La8Ag2Ga (space group C2/m) by ML-DFT-r2SCAN → shear modulus 13 GPa
SrZrO3/NaTaO3 on Ba0.5Pb0.5TiO3(001) by an ML model of a dielectric-dependent hybrid+SOC (remark: this method failed a lab check) → hole barrier from the first layer into the second -0.3 eV
film of KCl(100) [Fm-3m] on CuCl(110) [F-43m] by ML-r²SCAN+rVV10 (remark: this method failed a lab check) → work of separation 0.2 J/m²
BaTi0.75Sn0.25O3/Sr0.5Pb0.5Zr0.5Hf0.5O3 heterojunction, pseudomorphic on PbHfO3(001) by an ML model of a dielectric-dependent hybrid+SOC (remark: this method failed a lab check) → hole barrier from the first layer into the second -0.7 eV
scandium oxyorthosilicate (space group P21/c), O vacancy, at the allowed chemical potentials that minimize its formation energy by ML-r²SCAN+rVV10 with HSE06 band edges (remark: further charges may be stable) → formation energy with Fermi level in mid gap 0.4 eV
PbGe2Te4 (space group R-3m) by ML-DFT-r2SCAN → bulk modulus 27 GPa
Ti5Cr2Fe4Ir (space group P4/mmm) by ML-DFT-r2SCAN → formation energy -0.2 eV per atom
PbF2(110) (fluorite structure)/AgMg(110) interface by ML-r²SCAN+rVV10 with HSE06 band edges → electron barrier 1.7 eV
GaN covered by a-Nb0.8Ca0.2O2.2 by ML-r²SCAN with hybrid band edges (remark: a learned potential made the glass; this method failed a lab check) → electron barrier 1.1 eV
CoRh5Ir2 (space group I4/mmm), (103) surface by ML-RPBE → adsorption energy of H by RPBE -0.4 eV
Ni(001) on Mo-ended Mo2B(001) (CuAl2 structure) by ML-r²SCAN+rVV10 (remark: this method failed a lab check) → work of separation 5.4 J/m²
monolayer antimonene on CoSi2(111) by ML-r²SCAN+rVV10 → unrelaxed work of separation 0.8 J/m²
CdSnAsP (space group I212121), In on Sn's site, in the growth that favours it most by ML-r²SCAN+rVV10 with HSE06 band edges (remark: further charges may be stable) → formation energy with Fermi level in mid gap 0.6 eV
HfTaWB2 (space group P4mm) by ML-DFT-PBEsol → predicted band gap 0.0 eV
a-Mg-H (9 at.% H, balance Mg, ρ = 2.223 g/cm³) by ML-r²SCAN+rVV10 (remark: a learned potential made the glass) → Young's modulus 50 GPa
Au4SnP10 (space group P-42m) by ML-DFT-r2SCAN → plasma frequency 1.3 eV